Estimates for ideal, clean interfaces

According to ML-predicted r2SCAN+rVV10, an orthorhombic Co2Si(100)/tetragonal Zr3GeO8(001) stack (remark: this method failed a lab check: work of separation) has a separation work of 2.02 J m⁻².

According to ML-predicted r2SCAN+rVV10, an orthorhombic Cu2GeTe3(010)/hexagonal MoSe2(0001) stack (remark: this method failed a lab check: work of separation) has a separation work of 0.28 J m⁻².

At the ML-predicted r2SCAN+rVV10 level, a rhombohedral Sb(0001)/bcc Mo(111) stack shows a separation work of 2.81 J m⁻².

At the ML-predicted r2SCAN+rVV10 level, a hexagonal BaAg5(0001)/orthorhombic TlAgTe(001) stack (remark: this method failed a lab check: work of separation) shows a separation work of 1.2 J m⁻².

At the ML-predicted r2SCAN+rVV10 level, an orthorhombic ScAlO3(100)/ferroelectric orthorhombic HfO2(100) stack shows a separation work of 2.46 J m⁻².

According to ML-predicted r2SCAN+rVV10, a rhombohedral Pt2Te3(0001)/antifluorite K2S(111) stack (remark: this method failed a lab check: work of separation) has a separation work of 0.25 J m⁻².

At the ML-predicted r2SCAN+rVV10 level, Cu3Au(111)/RuO2(101) (rutile type) (remark: this method has passed no lab check, and failed one on pairs that react) shows an ideal work of separation (W_sep) of 1.88 J m⁻².

At the ML-predicted r2SCAN+rVV10 level, a fcc Al(111)/bcc Cs(111) stack shows a separation work of 0.6 J m⁻².

According to ML-predicted r2SCAN+rVV10, a TaN(10-10) (P-6m2)/cubic V3Sb(110) stack has a separation work of 3.89 J m⁻².

According to ML-predicted r2SCAN+rVV10, Cu3Au(111) on NbB(111) (CrB structure) (remark: this method has passed no lab check, and failed one on pairs that react) has an ideal work of separation (W_sep) of 3.34 J m⁻².

At the ML-predicted r2SCAN+rVV10 level, Co(0001)/B-terminated MgB2(0001) (aluminium diboride type) (remark: this method has passed no lab check, and failed one on pairs that react) shows an ideal work of separation (W_sep) of 5.24 J m⁻².

At the ML-predicted r2SCAN+rVV10 level, a hexagonal Mg(0001)/kagome CoSn(10-10) stack shows a separation work of 2.18 J m⁻².

At the ML-predicted r2SCAN+rVV10 level, an orthorhombic W2C(010)/rhombohedral ZnPtF6(01-12) stack (remark: this method failed a lab check: work of separation) shows a separation work of 3.43 J m⁻².

According to ML-predicted r2SCAN+rVV10, an orthorhombic ZnSb(100)/monoclinic Bi2O3(10-1) stack has a separation work of 0.42 J m⁻².

At the ML-predicted r2SCAN+rVV10 level, a cubic Fe(110)/cubic Nb3Sn(100) stack shows a separation work of 3.89 J m⁻².

According to ML-predicted r2SCAN+rVV10, a hexagonal WC(10-11)/rhombohedral RbSmS2(0001) stack (remark: this method failed a lab check: work of separation) has a separation work of 0.33 J m⁻².

According to ML-predicted r2SCAN+rVV10, a kesterite Cu2ZnGeTe4(001)/cubic ZnSe2(100) stack has a separation work of 0.6 J m⁻².

According to ML-predicted r2SCAN+rVV10, P4/mbm Ta3B2(111) on P63/mmc Mo2GaC(0001) has a separation work of 5.61 J m⁻².

According to ML-predicted r2SCAN+rVV10, a tetragonal NbP(101)/rhombohedral KHoS2(0001) stack (remark: this method failed a lab check: work of separation) has a separation work of 0.36 J m⁻².

At the ML-predicted r2SCAN+rVV10 level, a tetragonal SnO2(110)/trigonal HfSe2(0001) stack shows a separation work of 0.31 J m⁻².

At the ML-predicted r2SCAN+rVV10 level, a monoclinic TaS3(10-1)/WC-type ZrTe(10-11) stack shows a separation work of 1.43 J m⁻².

According to ML-predicted r2SCAN+rVV10, a tetragonal MoO2(001)/antifluorite Ir2P(100) stack has a separation work of 2.51 J m⁻².

According to ML-predicted r2SCAN+rVV10, Im-3m Na(110) on Fd-3m PrMg2(100) has a separation work of 0.86 J m⁻².

At the ML-predicted r2SCAN+rVV10 level, a hexagonal CrSb(10-10)/monoclinic As2S3(010) stack (remark: this method failed a lab check: work of separation) shows a separation work of 0.91 J m⁻².